Machine-learning estimates for real and hypothetical materials.

ML-hybrid DFT (HSE06) run on RbLi2Bi3Se3O3 (C2) finished: predicted E_g = 1.73 eV
ML-hybrid DFT (HSE06) run on AgCd₃Cl₈ (C2/m, #12) finished: predicted E_g = 1.17 eV
ML-hybrid DFT (HSE06) run on Y2Cd7Ge7O24 (P63cm) finished: predicted E_g = 3.43 eV
ML-hybrid DFT (HSE06) run on Te₁₄Na₃₄Ta₄O₄ (Cc, #9) finished: predicted E_g = 0.48 eV